# Learned estimates of DFT results for known or invented materials

Calculations on SrRhAgAs (space group #129) with ML-r2SCAN yield a lowest free-carrier plasma energy of 2.32 eV.

Calculations on Sc₂MgIr₂ (space group #71) with ML-r2SCAN yield a lowest free-carrier plasma energy of 3.30 eV.

With ML-r2SCAN, we obtain for EuRhIn (space group #62) a lowest free-carrier plasma energy of 2.42 eV.

Calculations on Sc2Ir5Zn12 (space group R-3m) with ML-r2SCAN yield a lowest free-carrier plasma energy of 3.19 eV.